Estimates for ideal, clean interfaces

a tetragonal Fe2B(001)/cubic Mo3Ge(100) junction was studied in surrogate r2SCAN+rVV10, where its work per unit area to separate the interface into two free surfaces equals 4.73 J/m2. Within surrogate r2SCAN+rVV10, a bcc K(111)/hexagonal Ta2GaC(0001) junction is found to have a work per unit area to separate the interface into two free surfaces of 1.06 J/m2. Within surrogate r2SCAN+rVV10, a rhombohedral RbTmS2(10-11)/cubic NaF(100) junction is found to have a work per unit area to separate the interface into two free surfaces of 0.23 J/m2. a trigonal Mg4Ta2O9(0001)/rhombohedral Ga2O3(0001) junction was studied in surrogate r2SCAN+rVV10, where its work per unit area to separate the interface into two free surfaces equals 2.56 J/m2. Within surrogate r2SCAN+rVV10, a cubic TiW(110) [bcc (110)]/cubic ZrMo2(110) junction is found to have a work per unit area to separate the interface into two free surfaces of 4.6 J/m2. a monoclinic Pt5Se4(001)/β-ZrMo2O8(001) junction was studied in surrogate r2SCAN+rVV10 (remark: this method failed a lab check: work of separation), where its work per unit area to separate the interface into two free surfaces equals 0.42 J/m2. Within surrogate r2SCAN+rVV10, a tetragonal NbPd3(001)/orthorhombic PdF4(100) junction (remark: this method failed a lab check: work of separation) is found to have a work per unit area to separate the interface into two free surfaces of 4.66 J/m2. Within surrogate r2SCAN+rVV10, a hexagonal Pt2Si3(0001)/cubic BaO(100) junction (remark: this method failed a lab check: work of separation) is found to have a work per unit area to separate the interface into two free surfaces of 1.49 J/m2. Within surrogate r2SCAN+rVV10, Fm-3m Yb(111) on Pm-3m VIr3(100) is found to have a work per unit area to separate the interface into two free surfaces of 3.32 J/m2. a film of Ce(111) on spinel-structured ZnAl2O4(001) was studied in surrogate r2SCAN+rVV10 (remark: this method failed a lab check: a work of adhesion's change between two substrates), where its reversible work per unit area to separate the interface into two free surfaces equals 1.9 J/m2. a film of Fe(110) on TaN-terminated ε-Fe2N-structured Ta2N(10−11) was studied in surrogate r2SCAN+rVV10 (remark: this method has passed no lab check, and failed one on pairs that react), where its reversible work per unit area to separate the interface into two free surfaces equals 3.34 J/m2. Within surrogate r2SCAN+rVV10, a cubic LaRu2(100)/tetragonal Cu2ZnSnSe4(100) junction (remark: this method failed a lab check: work of separation) is found to have a work per unit area to separate the interface into two free surfaces of 2.6 J/m2.